Surrogate-model predictions

Ca(111) on Pd-ended PdCoO2(0001) (delafossite structure) | ML-r2SCAN+rVV10 (remark: this method has passed no lab check, and failed one on pairs that react) | work of separation: 3.45 J/m²